Neural-network predictions (not first-principles results)

With ML-r2SCAN, we obtain for a neutral Mn vacancy in MnCo2Si2 (C2/m) (Mn-rich) a formation energy of 1.17 eV.

With ML-r2SCAN, we obtain for a neutral Se vacancy defect in Na4SeO5 (#2) (μ_Se at the Se-rich limit) a formation energy of 7.28 eV.

Calculations on a neutral Pd vacancy defect in Pd5Al3 (#215) (μ_Pd at the Pd-rich limit) with ML-r2SCAN yield a formation energy of 1.42 eV.

Calculations on a neutral Ba vacancy defect in Ba2Mg16Al (#160) (μ_Ba at the Ba-rich limit) with ML-r2SCAN yield a formation energy of 2.64 eV.

Calculations on a neutral Bi vacancy defect in ZnBi2O4 (#74) (μ_Bi at the Bi-rich limit) with ML-r2SCAN yield a formation energy of 3.77 eV.

Calculations on a neutral Hf vacancy defect in MnHf2S4 (#156) (μ_Hf at the Hf-rich limit) with ML-r2SCAN yield a formation energy of 2.45 eV.

Calculations on a neutral La vacancy defect in LaBaIn (#62) (μ_La at the La-rich limit) with ML-r2SCAN yield a formation energy of 1.83 eV.

Calculations on a neutral O vacancy defect in GdBi11W4Te4O42 (#1) (μ_O at the O-rich limit) with ML-r²SCAN+U yield a formation energy of 1.60 eV.

With ML-r2SCAN, we obtain for a neutral Cu vacancy defect in Pr2CuNi (#123) (μ_Cu at the Cu-rich limit) a formation energy of 0.40 eV.

With ML-r2SCAN, we obtain for a neutral Se vacancy defect in Ba4AlSe3 (#221) (μ_Se at the Se-rich limit) a formation energy of 4.83 eV.

Calculations on a neutral Au vacancy defect in ZrNiAu (#63) (μ_Au at the Au-rich limit) with ML-r2SCAN yield a formation energy of 1.77 eV.

Calculations on a neutral As vacancy defect in Ni3Mn3(AsO4)4 (#155) (μ_As at the As-rich limit) with ML-r2SCAN yield a formation energy of 5.52 eV.

With ML-r2SCAN, we obtain for a neutral Pd vacancy defect in Nb3Ga2Ge4Pd6 (#162) (μ_Pd at the Pd-rich limit) a formation energy of 1.06 eV.

With ML-r2SCAN, we obtain for a neutral O vacancy defect in Hg2Te2O7 (#227) (μ_O at the O-rich limit) a formation energy of 0.88 eV.

With ML-PBEsol, we obtain for a neutral O vacancy defect in PdPt3In4O14 (#166) (μ_O at the O-rich limit) a formation energy of 2.21 eV.

Calculations on a neutral vanadium vacancy defect in Ti2V5W5 (#156) (μ_V at the V-rich limit) with ML-r2SCAN yield a formation energy of 2.88 eV.

With ML-r2SCAN, we obtain for a neutral Te vacancy defect in Sn3SiTe2 (#12) (μ_Te at the Te-rich limit) a formation energy of 1.57 eV.

Calculations on a neutral F vacancy in ScF3 (Pm-3m) (F-rich) with ML-r2SCAN yield a formation energy of 6.78 eV.

With ML-r²SCAN+rVV10, we obtain for a neutral Sn vacancy defect in Sn4Te3Se (#160) (μ_Sn at the Sn-rich limit) a formation energy of 0.00 eV.

Calculations on a neutral Cr vacancy in BaVCrAg2S7 (P-1) (Cr-rich) with ML-r2SCAN yield a formation energy of 3.90 eV.

With ML-r2SCAN, we obtain for a neutral O vacancy defect in BiCa3Ni4O12 (#204) (μ_O at the O-rich limit) a formation energy of 1.43 eV.

With ML-r2SCAN, we obtain for a neutral O vacancy in RuGeTeO6 (P312) (O-rich) a formation energy of 3.16 eV.

Calculations on a neutral Si vacancy defect in Bi4Si3O12 (bismuth orthosilicate) (#7) (μ_Si at the Si-rich limit) with ML-r2SCAN yield a formation energy of 11.88 eV.

Calculations on a neutral Ru vacancy defect in RuGe2 (#187) (μ_Ru at the Ru-rich limit) with ML-r2SCAN yield a formation energy of 1.71 eV.